Machine-learning estimates for materials that may not exist:

When monoclinic BaMn(TeO4)2 (C2/m, monoclinic) is calculated with ML-hybrid DFT (HSE06), the estimated bandgap is 2.48 eV. We ran ML-DD-RSH-CAM on RbNaV2O6 (R3m) and found that its estimated bandgap is 5.87 eV. When Pd in the Ti matrix (T = 700 K) is calculated with ML-DFT (r2SCAN), the free energy of solute segregation to grain boundaries is -0.32 eV. When monolayer BiOBr on TaS2 is calculated with ML-r2SCAN+rVV10, the unrelaxed interfacial cleavage energy is 0.23 J m-2. When the PbZrO3/Ba0.5Pb0.5Hf0.75Ge0.25O3 heterojunction, coherently strained to (001)-oriented BiScO3 is calculated with an ML model of a dielectric-dependent hybrid with spin–orbit coupling (remark: this method failed a lab check), the conduction band lineup (Ba0.5Pb0.5Hf0.75Ge0.25O3 measured from PbZrO3) is 0.54 eV. When Fm-3m Li2Se(110) on F-43m LiAlSi(110) is calculated with ML-r2SCAN+rVV10 with HSE06 band edges, the valence band lineup (Li2Se measured from LiAlSi) is -2.50 eV. We ran ML-r2SCAN+rVV10 with HSE06 band edges on rhombohedral Ni3S2(21-31) on 4H-CdBr2(0001) [4H polytype] (remark: this method failed a lab check) and found that its Schottky barrier to the conduction band is 0.55 eV. We ran ML-DFT (r2SCAN) on the (120) surface of Lu3Mg2InS8 (Aem2) and found that its IP is 5.98 eV. When hexagonal titanium silicocarbide (P6_3/mmc, hexagonal) is calculated with ML-DFT (r2SCAN), the intraband plasma frequency is 4.34 eV. When hexagonal Ta4AlC3(0001) on rhombohedral MgPdF6(01-12) is calculated with ML-r2SCAN+rVV10 with HSE06 band edges (remark: this method failed a lab check), the Schottky barrier to the conduction band is 1.10 eV. We ran ML-r2SCAN+rVV10 on tetragonal TiAl(110) on top of L10 NbIr(110), coincidence cell 3 (remark: this method failed a lab check) and found that its W_sep is 4.55 J m-2. We ran ML-DFT (r2SCAN) on Be8Cd2Po11AsRh (R32) (at 300 K) and found that its lattice thermal conductivity without isotope scattering is 3.7 W/(m·K). When amorphous W58Si33B9 oxide is calculated with ML-r2SCAN+rVV10 (remark: a learned potential made the glass), the tensile modulus is 39.8 GPa. We ran ML-DFT (r2SCAN) on orthorhombic LaAgO2 (Cmcm, orthorhombic) (remark: without LO-TO splitting) and found that its maximum zone-center phonon frequency (no LO-TO splitting) is 528 cm^-1. When a dilute Au solute in Mo (P63/mmc) is calculated with ML-DFT (r2SCAN), the solution enthalpy referenced to the pure solute element is 0.94 eV. We ran ML-DFT (r2SCAN) on La4Al9In9Os5Ru5 (Amm2) and found that its intraband plasma frequency is 2.00 eV. We ran ML-HSE06 with spin–orbit coupling on the Si0.53125Ge0.46875/Si0.5Ge0.5 heterojunction, coherently strained to (001)-oriented Si0.6875Ge0.3125 (remark: this method failed a lab check) and found that its valence band lineup (Si0.53125Ge0.46875 measured from Si0.5Ge0.5) is -0.03 eV. We ran ML-r2SCAN+rVV10 with HSE06 band edges on I-4 Cu2ZnSnSe4(100) on Pm-3m CsPbBr3(100) and found that its valence band lineup (Cu2ZnSnSe4 measured from CsPbBr3) is -0.38 eV. We ran ML-r2SCAN+rVV10 on triclinic Ra3Na4Cd7P8 (P-1, triclinic) (remark: without LO-TO splitting) and found that its maximum zone-center phonon frequency (no LO-TO splitting) is 295 cm^-1. We ran ML-DD-RSH-CAM on the point defect Ga_In in trigonal InAl3S6 (P3_1, trigonal) (remark: further charges may be stable) and found that its E(+1/0) - E_VBM is 0.47 eV. We ran ML-r2SCAN+rVV10 with HSE06 band edges on rutile RuO2(100) on cubic GaN(110) (remark: this method failed a lab check) and found that its Schottky barrier to the conduction band is 1.68 eV. We ran ML-r2SCAN0 on rhombohedral Cu2Ti3P6TeO24 (R3, rhombohedral) and found that its ΔHf is -2.40 eV atom⁻¹. We ran an ML model of the study of a defect (r2SCAN, against HSE06's band edges) on interstitial Se in Bi2O2Te (I4/mmm) (remark: further charges may be stable) and found that its defect formation energy (DFE) with EF at the center of the band gap, under defect-favoring growth conditions is 2.45 eV. We ran ML-DFT (r2SCAN) on triclinic SrMgGe2S2O12 (P-1, triclinic) (300 K) and found that its lattice thermal conductivity without isotope scattering is 3.4 W/(m·K). We ran ML-DFT (r2SCAN) on rhombohedral LiCd2InS4 (R3m, rhombohedral) and found that its ion-clamped dielectric constant is 5.55. We ran ML-DFT (r2SCAN) on a pair of Sn_F and F_Sn antisite defects in hexagonal FSn6Ge6 (P6/mmm, hexagonal) (charge: 0) and found that its energy cost of swapping two nearby atoms is 1.43 eV. When orthorhombic MoO3(100) grown on rhombohedral Sr2NBr(10-14), coincidence cell 2 is calculated with ML-r2SCAN+rVV10 with HSE06 band edges, the valence band lineup (MoO3 measured from Sr2NBr) is -2.21 eV. When Ba2I3Br (C2/m) is calculated with ML-r2SCAN+rVV10, the ΔHf is -2.16 eV atom⁻¹. We ran ML-DFT (r2SCAN) on a neutral Al vacancy in Sc6Al5 (P63/mmc) (Al-rich) and found that its formation enthalpy is 1.95 eV. We ran ML-DFT (r2SCAN) on amorphous Au5Ni4Ca (remark: a learned potential made the glass; the modulus is about 15% above a fully relaxed glass's) and found that its tensile modulus is 70 GPa. We ran ML-r2SCAN+D3 on amorphous As22Ge20Se46Si12 (remark: a learned potential made the glass) and found that its estimated energy gap excluding band tails is 1.62 eV. We ran ML-DFT (r2SCAN) on a neutral Ba vacancy in Ba2PdIn (P4/mmm) (Ba-rich) and found that its formation enthalpy is 1.76 eV.